Surrogate-model predictions

According to surrogate r2SCAN+rVV10, Sb (0001) in contact with GeO2 (0001) (quartz type) (remark: this method failed a lab check: a work of adhesion's change between two substrates) has a work of separation of 0.27 J/m². At the surrogate r2SCAN+rVV10 level, tetragonal GeO2 (100) deposited on FeBO3 (10-14) shows a work of separation of 0.67 J/m². At the surrogate r2SCAN+rVV10 level, Zn(0001) on LaGaO3(120) (orthorhombic perovskite structure) (remark: this method failed a lab check: a work of adhesion's change between two substrates) shows a work of separation of 0.75 J/m². At the surrogate r2SCAN+rVV10 level, LuS (100) deposited on Ti2C (100) shows a work of separation of 1.76 J/m². According to surrogate r2SCAN+rVV10, V (110) in contact with fluorite-type CdF2 (111) (remark: this method failed a lab check: a work of adhesion's change between two substrates) has a work of separation of 2.34 J/m². According to surrogate r2SCAN+rVV10, PdSb2 (100) deposited on TaC (100) has a work of separation of 1.23 J/m². According to surrogate r2SCAN+rVV10, Be (10-11) deposited on ZrPtGe (001) has a work of separation of 3.32 J/m². At the surrogate r2SCAN+rVV10 level, Pnnm Pd2B(110) on P42/nmc Nb4O5(100) shows a work of separation of 3.03 J/m². At the surrogate r2SCAN+rVV10 level, Ac (111) deposited on Ba2OTe (001) (remark: this method failed a lab check: work of separation) shows a work of separation of 0.54 J/m². According to surrogate r2SCAN+rVV10, R-3m BaNiF6(10-10) on P2/c InTaO4(010) has a work of separation of 0.63 J/m². According to surrogate r2SCAN+rVV10, WSe2 (0001) deposited on RbO (001) has a work of separation of 0.28 J/m². At the surrogate r2SCAN+rVV10 level, CaIr2P2 (10-10) deposited on MgWO4 (010) shows a work of separation of 0.9 J/m².